Properties predicted by machine learning.

Calculations on amorphous B0.69Ba0.31Ox with ML-DFT-r2SCAN (remark: a learned potential made the glass) yield a static dielectric constant of 8.3.
With ML-DFT-r2SCAN, we obtain for amorphous silicon-boron-carbon (29 at.% Si, 32 at.% B and 39 at.% C, 2.629 g/cm3) (remark: a learned potential made the glass) a static dielectric constant of 14.0.
With ML-DFT-r2SCAN, we obtain for amorphous Al0.69B0.28Si0.03Ox (remark: a learned potential made the glass) a static dielectric constant of 6.97.
Calculations on amorphous Ta69Te31 oxide with ML-DFT-r2SCAN (remark: a learned potential made the glass) yield a static dielectric constant of 20.2.
Calculations on amorphous Sn0.42Ga0.32W0.13In0.13Ox with ML-DFT-r2SCAN (remark: a learned potential made the glass) yield a static dielectric constant of 13.7.
Calculations on amorphous Te-Al-O-N (cation ratio Te:Al = 61:39, N/(N+O) = 0.49) with ML-DFT-r2SCAN (remark: a learned potential made the glass) yield a static dielectric constant of 16.2.
Calculations on amorphous Al-Hf-Si-O-N (cation ratio Al:Hf:Si = 65:24:11, N/(N+O) = 0.25) with ML-DFT-r2SCAN (remark: a learned potential made the glass) yield a static dielectric constant of 11.5.
With ML-DFT-r2SCAN, we obtain for amorphous Ba–Al–N–H (36 at.% Ba, 9 at.% Al, 13 at.% N and 42 at.% H, 2.419 g/cm3) (remark: a learned potential made the glass) a static dielectric constant of 14.8.